Within ML-r2SCAN with hybrid band edges, amorphous Al0.7Zr0.3O1.41Nb0.16 on Si (remark: a learned potential made the glass; this method failed a lab check) is found to have a conduction-band offset ΔEc (barrier for electrons) of 1.07 eV.
Within ML-r2SCAN+rVV10 with HSE06 band edges, a tetragonal CoSn2(101) contact on hexagonal Na3P(0001) (remark: this method failed a lab check) is found to have a Schottky barrier height for electrons of 0.13 eV.
the TaN-terminated ε-Fe2N-type Ta2N(−12−11)–Al(001) interface was studied in ML-r2SCAN+rVV10 (remark: this method failed a lab check), where its reversible work per unit area to separate the interface into two free surfaces equals 3.18 J m-2.
Within ML-r2SCAN+rVV10, a GdFeO3-type SrRuO3(010)/rhombohedral Ti2O3(0001) stack (remark: this method failed a lab check) is found to have a work per unit area to separate the interface into two free surfaces of 4.27 J m-2.